Surrogate-model predictions

We ran ML-HSE06 on an O–Zn defect pair (O_{Hf}–Zn_{Zr}) in ordered Hf₀.₅Zr₀.₅O₂ in Pc, No. 7 (ordered alloy phase) (remark: shallow levels aren't counted) and found that its charge-state transition level (3−/4−) referenced to the VBM is 3.48 eV.

We ran ML-HSE06 on a Mg–Mn defect pair (Mg_{Cu}–Mn_{Cu}) in Cu₂O in Pn3̄m, No. 224 (remark: shallow levels aren't counted) and found that its charge-state transition level (+/0) referenced to the VBM is 1.49 eV.

We ran ML-HSE06 on a F–Mn defect pair (F_{O}–Mnᵢ) in beta-Ga₂O₃ in C2/m, No. 12 and found that its association energy (F_{O}⁺ + Mnᵢ²⁺ ⇌ (F_{O}-Mnᵢ)³⁺, energy cost of separating the pair) is -0.84 eV.

We ran surrogate r2SCAN on V_{Ni}-mediated Se_{Ni} diffusion in fluorite-type NiSi₂ in Fm3̄m, No. 225 and found that its migration barrier is 3.15 eV.